# Neural-network predictions for real and hypothetical materials

At the ML-DFT (r2SCAN) level, the Ca-Ag-Al compound CaAg3Al [P212121] shows a highest plasma frequency of 3.70 eV.

According to ML-DFT (r2SCAN), the gold aluminum silicide Au6AlSi [P2/c] has a highest plasma frequency of 5.87 eV.

According to ML-DFT (r2SCAN), the Y-Co-Rh compound Y2CoRh3 [R-3m] has a highest plasma frequency of 3.42 eV.

According to ML-DFT (r2SCAN), the Zr-V-Sn compound ZrV2Sn [Cmcm] has a highest plasma frequency of 2.60 eV.

At the ML-DFT (r2SCAN) level, the Ta-V-Mo compound Ta3VMo [C2/m] shows a highest plasma frequency of 3.92 eV.

According to ML-DFT (r2SCAN), MgZn13GaCu3Ni17 [P-4m2] has a highest plasma frequency of 5.99 eV.

At the ML-DFT (r2SCAN) level, Y3LaAu2Zn2In [Amm2] shows a highest plasma frequency of 4.27 eV.

According to ML-DFT (r2SCAN), V15GaSbIr2Rh [Cm] has a highest plasma frequency of 2.82 eV.

According to ML-DFT (r2SCAN), the Sr-Ru-Al compound Sr8RuAl2 [C2/m] has a highest plasma frequency of 1.96 eV.

At the ML-DFT (r2SCAN) level, the Ba-Sr-Au compound Ba3Sr2Au [Cm] shows a highest plasma frequency of 1.67 eV.

At the ML-DFT (r2SCAN) level, the Ca-Ru-In compound Ca4RuIn5 [P4/mmm] shows a highest plasma frequency of 5.20 eV.

At the ML-DFT (r2SCAN) level, the Zr-Nb-Co compound Zr2NbCo2 [P4] shows a highest plasma frequency of 3.02 eV.

At the ML-DFT (r2SCAN) level, Er6Ni2Sn [Immm] shows a highest plasma frequency of 1.79 eV.

According to ML-r²SCAN+rVV10, La5Pd2Sb2 [Cmce] has a highest plasma frequency of 1.90 eV.

At the ML-DFT (r2SCAN) level, Ba2TaCo2 [Immm] shows a highest plasma frequency of 3.41 eV.

At the ML-DFT (r2SCAN) level, the Ce-Ca compound Ce3Ca11 [Immm] shows a highest plasma frequency of 1.37 eV.

According to ML-DFT (r2SCAN), the lanthanum manganese aluminum carbide LaMn2Al2C [P4/mmm] has a highest plasma frequency of 2.90 eV.

At the ML-DFT (r2SCAN) level, the titanium tantalum carbide TiTa3C [Pmn21] shows a highest plasma frequency of 3.82 eV.

According to ML-DFT (r2SCAN), MgHfPt2 [P4/mmm] has a highest plasma frequency of 7.00 eV.

According to ML-DFT (r2SCAN), the Zr-Cr-Zn compound Zr3CrZn2 [Cmmm] has a highest plasma frequency of 2.81 eV.

At the ML-DFT (r2SCAN) level, the Ba-La-Zn-Ir compound Ba4La2Zn9Ir6 [P-6] shows a highest plasma frequency of 2.92 eV.

According to ML-DFT (r2SCAN), the Ir-Ga compound Ir13Ga9 [C2/m] has a highest plasma frequency of 3.09 eV.

At the ML-DFT (r2SCAN) level, BaMnP2 [P4/nmm] shows a highest plasma frequency of 4.16 eV.

At the ML-r²SCAN+rVV10 level, HgGeS [C2/m] shows a highest plasma frequency of 2.03 eV.

According to ML-DFT (r2SCAN), Na2Be2Ta3Te10 [I4/mmm] has a highest plasma frequency of 2.41 eV.

According to ML-DFT (r2SCAN), the niobium vanadium gallium germanide Nb7V2GaGe28 [C2/m] has a highest plasma frequency of 2.51 eV.

At the ML-DFT (r2SCAN) level, the Pt-Au-Zn compound Pt6AuZn [P4/mmm] shows a highest plasma frequency of 6.26 eV.

At the ML-r²SCAN+rVV10 level, Ba2LuSe3 [P-3m1] shows a highest plasma frequency of 3.38 eV.

At the ML-DFT (r2SCAN) level, EuYTa3In12H3Pd [Amm2] shows a highest plasma frequency of 3.14 eV.

According to ML-DFT (r2SCAN), the Zn-Ga-Rh compound Zn6Ga5Rh [C2/m] has a highest plasma frequency of 6.79 eV.

According to ML-r²SCAN+rVV10, Y4CuSb2P3 [P21/c] has a highest plasma frequency of 2.39 eV.

According to ML-DFT (r2SCAN), the Y-Ru-In compound YRu2In5 [Immm] has a highest plasma frequency of 4.05 eV.